A fitted model's guesses for real and hypothetical materials (not first-principles results):

With ML-r2SCAN+rVV10 with HSE06 band edges, we obtain for a MgF$_2$ (100) (P4$_2$/mnm)/Cu$_2$ZnSnS$_4$ (001) (I$\bar{4}$) stack, coincidence cell 2 a valence offset (film less substrate) of -6.17 eV. Calculations on a LaOS (201) (Cmce)/HfO$_2$ (110) (Fm$\bar{3}$m) stack with ML-r2SCAN+rVV10 with HSE06 band edges yield a valence offset (film less substrate) of 2.30 eV. Calculations on a GaPO$_4$ (0001) (P3$_1$21)/Cs$_2$HgO$_2$ (001) (I4/mmm) stack with ML-r2SCAN+rVV10 with HSE06 band edges yield a valence offset (film less substrate) of -1.70 eV. With ML-r2SCAN+rVV10 with HSE06 band edges, we obtain for a RuSi (100) (P2$_1$3)/Pr$_2$O$_3$ (0001) (P$\bar{3}$m1) stack (remark: 4f levels left out) a valence offset (film less substrate) of 2.70 eV. With ML-r2SCAN+rVV10 with HSE06 band edges, we obtain for a SiO$_2$ (10$\bar{1}$0) (P3$_2$21)/SnO (001) (P4/nmm) stack a valence offset (film less substrate) of -4.37 eV. Calculations on a Sr$_2$NBr (10$\bar{1}$1) (R$\bar{3}$m)/Ge (110) (Fd$\bar{3}$m) stack with ML-r2SCAN+rVV10 with HSE06 band edges yield a valence offset (film less substrate) of -1.05 eV. With ML-r2SCAN+rVV10 with HSE06 band edges, we obtain for a BeO (11$\bar{2}$0) (P6$_3$mc)/CaBr$_2$ (010) (Pnnm) stack, coincidence cell 2 a valence offset (film less substrate) of -1.49 eV. Calculations on a SrSb$_2$O$_6$ (10$\bar{1}$2) (P$\bar{3}$1m)/Gd$_3$NbO$_7$ (100) (Cmcm) stack with ML-r2SCAN+rVV10 with HSE06 band edges (remark: 4f levels left out) yield a valence offset (film less substrate) of -1.25 eV. With ML-r2SCAN+rVV10 with HSE06 band edges, we obtain for a CdSnP$_2$ (100) (I$\bar{4}$2d)/K$_2$PtS$_2$ (013) (Immm) stack a valence offset (film less substrate) of 0.38 eV. Calculations on a CdP$_2$ (100) (Pna2$_1$)/Bi$_2$O$_3$ (010) (P2$_1$/c) stack with ML-r2SCAN+rVV10 with HSE06 band edges yield a valence offset (film less substrate) of 1.25 eV. Calculations on a PbClF (001) (P4/nmm)/MgAl$_2$O$_4$ (100) (Fd$\bar{3}$m) stack with ML-r2SCAN+rVV10 with HSE06 band edges yield a valence offset (film less substrate) of 0.85 eV. With ML-r2SCAN+rVV10 with HSE06 band edges, we obtain for a Ga$_2$O$_3$ (0001) (R$\bar{3}$c)/MgTiO$_3$ (0001) (R$\bar{3}$) stack a valence offset (film less substrate) of 0.65 eV. Calculations on a CaCN$_2$ (11$\bar{2}$0) (R$\bar{3}$m)/Si$_3$Ge (110) (P$\bar{4}$m2) [diamond structure (100)] stack with ML-r2SCAN+rVV10 with HSE06 band edges yield a valence offset (film less substrate) of -2.66 eV. Calculations on a BaO (100) (Fm$\bar{3}$m)/MgSe (100) (Fm$\bar{3}$m) stack with ML-r2SCAN+rVV10 with HSE06 band edges yield a valence offset (film less substrate) of -1.38 eV. Calculations on a Cu$_2$SnS$_3$ (010) (Cc)/MgS (100) (Fm$\bar{3}$m) stack with ML-r2SCAN+rVV10 with HSE06 band edges yield a valence offset (film less substrate) of 1.49 eV. Calculations on a LiF (100) (Fm$\bar{3}$m)/LaAs$_5$O$_{12}$ (10$\bar{1}$4) (R$\bar{3}$m) stack with ML-r2SCAN+rVV10 with HSE06 band edges yield a valence offset (film less substrate) of -1.91 eV.